Source of all values: a machine-learned model estimating the named method's output, not calculations or measurements. Some random noise has been added.

In this work, the pairwise binding energy for a pair of adjacent defects in Si2N2O (Cmc21) comprising Bi on the O sublattice and substitutional F on the O site (remark: all defects neutral) at the ML-estimated HSE06 level is 3.00 eV.
In this work, the complex binding energy (sum of the two neutral formation energies minus that of the neutral pair) for the Zn interstitial adjacent to Se at a site normally held by O in HfSiO4 at the ML-estimated HSE06 level is 0.4 eV.
In this work, the neutral binding energy (referenced to the two isolated neutral defects, positive if pairing is favoured) for the 1NN complex of the F_O substitutional defect with the S-on-O substitution in anatase TiO2 at the ML-estimated HSE06 level is 0.47 eV.
We consider diamond with interstitial Pd sitting right next to a substitutional Sb atom, for which the ML-estimated HSE06 neutral complex binding energy is 1.8 eV.
For Ag on the Zn sublattice and substitutional S on the Te site side by side in ZnTe (F-43m) (remark: all defects neutral), the defect-defect binding energy at the ML-estimated HSE06 level of theory is 0.2 eV.
